Rough figures, taken from calculations and perturbed at random.

We report the approximate HSE06 hybrid DFT Ec − ε(+4/+2) for the F(O)–N(O) center in ferroelectric orthorhombic hafnium dioxide as 5.36 eV.
Our approximate HSE06 hybrid DFT estimate of the Ec − ε(0/-1) for the Pt(Si)–Te(Si) center in diamond cubic elemental silicon (Fd-3m) (remark: at or just beyond a band edge in HSE06) is 0.4 eV.
With exchange and correlation described by approximate HSE06 hybrid DFT, the Ec − ε(+2/+1) for the Ag(Si)–H(i) center in diamond cubic elemental silicon (remark: at or just beyond a band edge in HSE06) is about 1.4 eV.
The Ec − ε(-2/-4) obtained with approximate HSE06 hybrid DFT for Si on Hf's site next to Ta on Hf's site in HfO2 (Pca21) (remark: some electrons of Si_Hf–Ta_Hf(-4) may be the host's own; the host may rearrange around Si_Hf–Ta_Hf(-4)) is 0.6 eV.
For the complex formed by a Si-on-C antisite defect and a vanadium atom occupying a Si lattice site in 4H-carborundum, the approximate HSE06 hybrid DFT Ec − ε(+3/+2) is about 2.97 eV.
Approximate HSE06 hybrid DFT predicts the Ec − ε(+1/0) for the Zn(Ga)–Zr(Ga) center in monoclinic gallia to be about 3.6 eV.
As for the Mg(Hf)–Si(Hf) center in ordered Hf0.5Zr0.5O2 (Pc, long-range-ordered alloy) (remark: some electrons of Mg_Hf–Si_Hf(-4) may be the host's own; Mg_Hf–Si_Hf(-4) may not be converged), the Ec − ε(-2/-4) with approximate HSE06 hybrid DFT comes out at 0.17 eV.
Using approximate HSE06 hybrid DFT, we find that the Ec − ε(-1/-2) for Ge vacancy in diamond-cubic Ge (Fd-3m) is about -0.2 eV.
We consider the B(Ga)–V(Ga) center in wurtzite gallium mononitride (P6_3mc) (remark: B_Ga–v_Ga can rearrange into a lower defect), for which the approximate HSE06 hybrid DFT Ec − ε(-2/-3) is about 1.31 eV.
